ML estimates for known or invented materials (not calculations).

Calculations on amorphous aluminum silicon calcium oxynitride (Si/(Al+Si+Ca) = 0.27, Ca/(Al+Si+Ca) = 0.18, N/(N+O) = 0.17) with ML-DFT-r2SCAN (remark: a learned potential made the glass) yield a low-frequency dielectric constant of 9. Calculations on ordered Ba1.5Sr0.2Ca0.3Ge (P-3m1) with ML-DFT-r2SCAN yield a CBM effective mass of 0.4 m_e. Calculations on Sc4PtZn3(112) surface (Pmmm) with ML-DFT-r2SCAN yield a γ_surf of 1.4 J m⁻². Calculations on In and Zn on each other's sites in Sr2In12Zn7 (P-6) (charge: 0) with ML-DFT-r2SCAN yield a formation energy of a close antisite pair of 0.1 eV. Calculations on In3Ba4Sb4 (C2/m) with ML-DFT-r2SCAN yield a ΔH_f of -0.9 eV atom⁻¹. Calculations on the PbTiO3–SrHf0.5Sn0.5O3 heterointerface, pseudomorphic on KTaO3(001) with an ML model of a dielectric-dependent hybrid + SOC (remark: this method failed a lab check) yield a conduction band offset of SrHf0.5Sn0.5O3 with respect to PbTiO3 of 2.8 eV. With ML-r²SCAN with HSE06's shift, we obtain for a-Ge0.31In0.3Sn0.24Zn0.15O1.7 (remark: a learned potential made the glass; this method failed a lab check) a predicted Tauc band gap of 2.6 eV. Calculations on amorphous Mg0.7Y0.3O1.15 on 4H-SiC with ML-r²SCAN with hybrid band edges (remark: a learned potential made the glass; this method failed a lab check) yield a conduction band offset of Mg0.7Y0.3O1.15 with respect to 4H-SiC of -0.1 eV. Calculations on Ca2SnGe2 (P4/mbm) with ML-DFT-HSE06 yield a predicted band gap E_g of 0.0 eV. Calculations on Sr5CoAgRu3(201) surface (C2/m) with ML-DFT-r2SCAN yield a work function φ of 2.5 eV. Calculations on amorphous Si49Mg23Al19Ti9 oxide with an ML model of a learned potential yield a mass per unit volume of 2.6 g/cm^3. With ML-r²SCAN+rVV10, we obtain for HgInPSe (R3m) (evaluated at temperature T = 300 K) a lattice contribution to thermal conductivity in the isotopically pure limit of 1.8 W/(m·K). With ML-DFT-r2SCAN, we obtain for amorphous silicon yttrium strontium oxynitride (Y/(Si+Y+Sr) = 0.18, Sr/(Si+Y+Sr) = 0.15, N/(N+O) = 0.05) (remark: a learned potential made the glass) an energy of formation (E_form) of -3.0 eV atom⁻¹. With ML-r²SCAN+rVV10 with HSE06 band edges, we obtain for LaOBr(001) (matlockite structure) with a Hf(0001) overlayer an E_c − E_F at the interface of 1.1 eV. With ML-r²SCAN+rVV10, we obtain for monolayer α-In2Se3 (octahedral In down) on TiC(100) a work of adhesion W_adh for rigid separation of 0.6 J m⁻². Calculations on a dilute Ba solute in Bi (R-3m) with ML-r²SCAN+rVV10 yield an enthalpy of dissolution of the solute from its elemental form of -1.3 eV. Calculations on BaZr0.25Ti0.75O3/BaSnO3 on KTaO3(001) with an ML model of a dielectric-dependent hybrid + SOC (remark: this method failed a lab check) yield a valence band offset of BaZr0.25Ti0.75O3 with respect to BaSnO3 of 0.6 eV. With ML-DFT-HSE06, we obtain for a missing N atom in C6H8N2 (P21/c) (remark: further charges may be stable) a (+1/0) thermodynamic transition level above the valence band edge of 0.7 eV. Calculations on the (111) surface of KAlTe2 (I4/mcm) with ML-r²SCAN+rVV10 yield an ionization potential (IP) of 4.9 eV. Calculations on Hf2MnN(20-23) surface (P63/mmc) with ML-DFT-r2SCAN yield a γ_surf of 2.0 J m⁻². With ML-HSE06 + SOC, we obtain for the MgSe–Al0.375Ga0.625As0.3125Sb0.6875 heterointerface, pseudomorphic on InP(001) (remark: this method failed a lab check) a conduction band offset of Al0.375Ga0.625As0.3125Sb0.6875 with respect to MgSe of 0.0 eV. Calculations on PbZrO3/Sr0.5Pb0.5Sn0.75Ti0.25O3 on KTaO3(001) with an ML model of a dielectric-dependent hybrid + SOC (remark: this method failed a lab check) yield a valence band offset of PbZrO3 with respect to Sr0.5Pb0.5Sn0.75Ti0.25O3 of 0.1 eV. With ML-r²SCAN+rVV10, we obtain for Cs4TlBr5 (I4/m) a m_h* of 1.4 m_e. Calculations on ScAs on Ga2AsSb(001) with ML-DFT-r2SCAN yield an areal energy density of the interface of 1.0 J m⁻².